Calculated results with some random noise added

At the approximate HSE level, a strontium-on-hafnium substitution complexed with a lutetium-on-hafnium substitution in monoclinic hafnia in P21/c (remark: the host may rearrange around Lu_Hf–Sr_Hf(-1)) shows a (1−/3−) level relative to the valence band maximum of 2.24 eV. According to approximate HSE, a nitrogen-on-oxygen substitution complexed with a hafnium-on-aluminum substitution in θ-aluminum oxide in C2/m (remark: the host may rearrange around Hf_Al–N_O(+3)) has a pair binding energy for Hf_Al• + N_O•• -> (Hf_Al-N_O)••• (> 0 is attractive) of -1.15 eV. At the approximate HSE level, fluorine at an interstitial site complexed with a silicon monovacancy in 4H-silicon carbide (remark: v_Si–F_i can rearrange into a lower defect) shows a (1−/2−) level relative to the valence band maximum of 3.24 eV. At the approximate HSE level, a sulfur-on-oxygen substitution complexed with a magnesium-on-silicon substitution in low quartz (silicon dioxide) shows a (0/1−) level relative to the valence band maximum of 4.07 eV. At the approximate r²SCAN level, F migration by the interstitial mechanism in GeO2 in P42/mnm (rutile, charge -1) shows a ΔEm ([0 0 1] direction) of 0.19 eV.